Estimates, from a fitted model

For each compound: ML-estimated Young's modulus [GPa]; ML-estimated thermal expansion coefficient [ppm/K]; ML-estimated formation enthalpy [eV/atom]
CrN₀.₈₇₃Nb₀.₀₉₇ is 390 10 -0.65
Ta₀.₂Mn₀.₈ is 240 14 -0.10
Fe₄Zr₂C₅ is 290 8 -0.32
ordered Ga₀.₆In₀.₄ is 40 24 -0.02
Ti1.02Cr1.116Ni0.744Mo0.12 is 200 10 -0.19
La₀.₄Ho₂.₆NbO₇ (C222₁, No. 20) is 190 9 -3.64
Ta₀.₂₇₄₈Mo₀.₆₄₁₂B₂ is 480 6.3 -0.46
Hg₁₆Al₆Te₂₅ is 40 7.6 -0.32
TaLa₃O₇ (Fm3̄m, No. 225) is 180 10 -3.69
Cr₀.₉P₂.₁PtN is 230 7.7 -0.55
GdCu0.81Ni4.19 is 170 12 -0.29
Ce₀.₇₈Ta₀.₂₂B₀.₉₄ is 160 7.1 -0.55
CuYb₂Ge₄O₁₂ is 120 6.4 -2.36
BiPt₃ is 120 11 -0.13
SnGe₁.₂₅Au₃.₇₅ is 59 18 -0.06
Bi₂LaBaTe₆ is 49 17 -0.94